ML-r2SCAN+D3 gives a-Ge0.32Si0.2Se0.48 (remark: a learned potential made the glass) an energy of formation per atom of -0.14 eV atom⁻¹.
ML-r2SCAN meta-GGA predicts that a-SiYAlOxNy (Si:Y:Al = 74:20:6, O:N = 92:8) (remark: a learned potential made the glass) has an energy of formation per atom of -2.91 eV atom⁻¹.
ML-r2SCAN meta-GGA predicts that amorphous As70Al22Y8 oxide (remark: a learned potential made the glass) has an energy of formation per atom of -2.28 eV atom⁻¹.
ML-r2SCAN meta-GGA gives a-AlSiOxNy (Al:Si = 53:47, O:N = 66:34) (remark: a learned potential made the glass) an energy of formation per atom of -2.31 eV atom⁻¹.
ML-r2SCAN+D3 predicts that a-Ge0.12As0.43Se0.45 (remark: a learned potential made the glass) has an energy of formation per atom of -0.03 eV atom⁻¹.
ML-r2SCAN meta-GGA predicts that a-SiLaTiOxNy (Si:La:Ti = 65:30:5, O:N = 72:28) (remark: a learned potential made the glass) has an energy of formation per atom of -2.62 eV atom⁻¹.
ML-r2SCAN meta-GGA gives amorphous Al56Mg44 oxide (remark: a learned potential made the glass) an energy of formation per atom of -3.00 eV atom⁻¹.
ML-r2SCAN meta-GGA gives a-Si0.77Sc0.23O1.885 (remark: a learned potential made the glass) an energy of formation per atom of -3.06 eV atom⁻¹.
ML-r2SCAN meta-GGA gives amorphous Si44Y35Al14Sc7 oxide (remark: a learned potential made the glass) an energy of formation per atom of -3.32 eV atom⁻¹.
ML-r2SCAN+D3 predicts that a-Ge0.25Sb0.14S0.61 (remark: a learned potential made the glass) has an energy of formation per atom of -0.25 eV atom⁻¹.
ML-r2SCAN meta-GGA gives a-SiSrYOxNy (Si:Sr:Y = 68:25:7, O:N = 81:19) (remark: a learned potential made the glass) an energy of formation per atom of -2.71 eV atom⁻¹.
ML-r2SCAN meta-GGA predicts that amorphous S80Al20 oxynitride with 40% N (remark: a learned potential made the glass) has an energy of formation per atom of -1.58 eV atom⁻¹.
ML-r2SCAN+D3 gives a-Ge0.31Si0.07Se0.62 (remark: a learned potential made the glass) an energy of formation per atom of -0.22 eV atom⁻¹.
ML-r2SCAN meta-GGA predicts that a-Al0.83Si0.17O1.585 (remark: a learned potential made the glass) has an energy of formation per atom of -3.08 eV atom⁻¹.
ML-r2SCAN meta-GGA gives a-Si0.67Al0.26Ti0.07O1.87 (remark: a learned potential made the glass) an energy of formation per atom of -2.97 eV atom⁻¹.
ML-r2SCAN meta-GGA gives a-Ti0.86Si0.14O2 (remark: a learned potential made the glass) an energy of formation per atom of -2.79 eV atom⁻¹.
ML-r2SCAN meta-GGA gives a-SiGeOxNy (Si:Ge = 58:42, O:N = 79:21) (remark: a learned potential made the glass) an energy of formation per atom of -2.17 eV atom⁻¹.
ML-r2SCAN+D3 gives a-As0.07Te0.78S0.15 (remark: a learned potential made the glass) an energy of formation per atom of 0.10 eV atom⁻¹.
ML-r2SCAN meta-GGA predicts that a-Mg0.58Si0.28Al0.14O1.35 (remark: a learned potential made the glass) has an energy of formation per atom of -2.94 eV atom⁻¹.
ML-r2SCAN meta-GGA predicts that amorphous Si55Al29Ta11La5 oxide (remark: a learned potential made the glass) has an energy of formation per atom of -3.00 eV atom⁻¹.
ML-r2SCAN meta-GGA gives a-La0.7Y0.22Si0.08O1.54 (remark: a learned potential made the glass) an energy of formation per atom of -3.44 eV atom⁻¹.
ML-r2SCAN+D3 predicts that amorphous As16Ge32Si52 (remark: a learned potential made the glass) has an energy of formation per atom of -0.31 eV atom⁻¹.
ML-r2SCAN meta-GGA predicts that amorphous Si58Sr37Sc5 oxide (remark: a learned potential made the glass) has an energy of formation per atom of -3.14 eV atom⁻¹.
ML-r2SCAN+D3 gives a-Ga0.4Ge0.38Te0.22 (remark: a learned potential made the glass) an energy of formation per atom of -0.19 eV atom⁻¹.
ML-r2SCAN+D3 predicts that a-Si0.04Sb0.08Te0.5Se0.38 (remark: a learned potential made the glass) has an energy of formation per atom of 0.01 eV atom⁻¹.
ML-r2SCAN+D3 predicts that a-Si0.19S0.81 (remark: a learned potential made the glass) has an energy of formation per atom of -0.33 eV atom⁻¹.
ML-r2SCAN+D3 predicts that a-Ge0.23As0.1Sb0.14Se0.53 (remark: a learned potential made the glass) has an energy of formation per atom of -0.12 eV atom⁻¹.
ML-r2SCAN meta-GGA predicts that a-Si0.57Ta0.35Y0.08O2.135 (remark: a learned potential made the glass) has an energy of formation per atom of -2.99 eV atom⁻¹.
ML-r2SCAN+D3 gives amorphous As15Ge22Te27Se36 (remark: a learned potential made the glass) an energy of formation per atom of -0.03 eV atom⁻¹.
ML-r2SCAN+D3 predicts that a-Ga0.56Se0.44 (remark: a learned potential made the glass) has an energy of formation per atom of -0.52 eV atom⁻¹.
ML-r2SCAN meta-GGA predicts that amorphous Si47Y42Sc11 oxynitride with 15% N (remark: a learned potential made the glass) has an energy of formation per atom of -3.09 eV atom⁻¹.
ML-r2SCAN meta-GGA gives amorphous Al45La20Ta19Si16 oxide (remark: a learned potential made the glass) an energy of formation per atom of -3.22 eV atom⁻¹.